Estimated by a model fitted to DFT

According to ML-r2SCAN+rVV10, Pt(001) on YF3(001) (β-YF3 structure) (remark: this method failed a lab check: a work of adhesion's change between two substrates) has an interface separation energy of 0.69 J/m^2.
At the ML-r2SCAN+rVV10 level, a film of Ir (111) on ZnF$_{2}$ (110) (remark: this method failed a lab check: a work of adhesion's change between two substrates) shows an interface separation energy of 0.69 J/m^2.
According to ML-r2SCAN+rVV10, NiS (11-20) [R3m] on top of PrCd (100) [Pm-3m] has a work of separation per unit area of 3.49 J/m^2.
At the ML-r2SCAN+rVV10 level, P6/mmm HfB2(11-20) on R-3c Fe2O3(01-12) (remark: this method failed a lab check: work of separation) shows a work of separation per unit area of 2.41 J/m^2.
According to ML-r2SCAN+rVV10, SiO$_{2}$ (10-11) [P3$_{2}$21] on top of CaMg$_{2}$Sb$_{2}$ (0001) [P-3m1] has a work of separation per unit area of 1.83 J/m^2.
According to ML-r2SCAN+rVV10, Ac (111) [Fm-3m] on top of ZnGeAs$_{2}$ (110) [I-42d] (remark: this method failed a lab check: work of separation) has a work of separation per unit area of 1.99 J/m^2.
According to ML-r2SCAN+rVV10, Ti (10-10) [P6$_{3}$/mmc] on top of Ag$_{2}$ZnSiS$_{4}$ (010) [Pc] (remark: this method failed a lab check: work of separation) has a work of separation per unit area of 2.5 J/m^2.
According to ML-r2SCAN+rVV10, Nb$_{5}$Te$_{4}$ (110) [I4/m] on top of Os (0001) [P6$_{3}$/mmc] has a work of separation per unit area of 2.34 J/m^2.
At the ML-r2SCAN+rVV10 level, LaCu$_{2}$ (10-10) [P6/mmm] on top of BaNbO$_{3}$ (100) [Pm-3m] shows a work of separation per unit area of 2.51 J/m^2.
According to ML-r2SCAN+rVV10, TbAsO$_{4}$ (100) [I4$_{1}$/amd] on top of Ba$_{2}$ZnAs$_{2}$ (010) [Ibam] has a work of separation per unit area of 0.79 J/m^2.
According to ML-r2SCAN+rVV10, Pm-3n Cr3Si(100) on P4mm BaTiO3(100) (remark: this method failed a lab check: work of separation) has a work of separation per unit area of 2.26 J/m^2.
According to ML-r2SCAN+rVV10, TaRu (111) [P4/mmm] on top of Ge$_{2}$ON$_{2}$ (100) [Cmc2$_{1}$] (remark: this method failed a lab check: work of separation) has a work of separation per unit area of 3.64 J/m^2.
At the ML-r2SCAN+rVV10 level, Sc$_{5}$Si$_{3}$ (0001) [P6$_{3}$/mcm] on top of TiB$_{2}$ (0001) [P6/mmm] shows a work of separation per unit area of 4.04 J/m^2.
At the ML-r2SCAN+rVV10 level, CdS (0001)A [P6$_{3}$mc] on top of ZnTe (111)A [F-43m] shows a work of separation per unit area of 0.7 J/m^2.
At the ML-r2SCAN+rVV10 level, YSi (001) [Cmcm] on top of ZnSe (110) [F-43m] (remark: this method failed a lab check: work of separation) shows a work of separation per unit area of 0.96 J/m^2.
According to ML-r2SCAN+rVV10, Zr (10-10) [P6$_{3}$/mmc] on top of ScAlCO (01-12) [R-3m] (remark: this method failed a lab check: work of separation) has a work of separation per unit area of 2.35 J/m^2.